Machine-learning estimates for possibly hypothetical materials (not calculations).

ML-r2SCAN+U and HSE06 run on trigonal Cd2CuMnO6 (cadmium copper manganese oxide) (space group P312, No. 149) finished: static permittivity = 15.6
ML-DFT-r2SCAN run on Pm11Pr5O24 (space group P-3c1) finished: static permittivity = 16.9
ML-r2SCAN and r2SCAN+rVV10 run on monoclinic In2Li2S6Si (space group Cc, No. 9) finished: static permittivity = 8.7
ML-DFT-r2SCAN run on monoclinic Ba2In3S3Se4V (space group C2/c, No. 15) finished: static permittivity = 17.8
ML-r2SCAN and r2SCAN+rVV10 run on trigonal Br2Se2W (space group P-31m, No. 162) finished: static permittivity = 8.4
ML-DFT-r2SCAN run on monoclinic Ag2B6Be3Na4O15 (space group C2/m, No. 12) finished: static permittivity = 6.40
ML-r2SCAN+U and HSE06 run on orthorhombic Cr4Ti2O9 (chromium titanium oxide) (space group Pcca, No. 54) finished: static permittivity = 15.8
ML-r2SCANh run on Y3O4Br (space group Cmcm) finished: static permittivity = 11.4
ML-DFT-r2SCAN run on monoclinic FrLa2NbO6 (francium lanthanum niobium oxide) (space group C2/m, No. 12) finished: static permittivity = 16.4
ML-r2SCAN+U and HSE06 run on PbSb2F8 (space group C2/c) finished: static permittivity = 16.8
ML-DFT-r2SCAN run on SrGe(PO4)2 (space group C2/c) finished: static permittivity = 8.0
ML-r2SCAN and r2SCAN+rVV10 run on rhombohedral Ge4Se5Zn (space group R3m, No. 160) finished: static permittivity = 40.1
ML-r2SCAN and HSE06 run on tetragonal Ba2F2Fe2OS2 (space group I4/mmm, No. 139) finished: static permittivity = 15.1
ML-DFT-r2SCAN run on orthorhombic LiPbVO4 (lithium lead vanadium oxide) (space group I212121, No. 24) finished: static permittivity = 26.7
ML-r2SCAN+rVV10 run on trigonal B2F2O7P2 (space group P3, No. 143) finished: static permittivity = 4.31
ML-DFT-r2SCAN run on Li8Cd4Si3GeS16 (space group Pmn21) finished: static permittivity = 7.7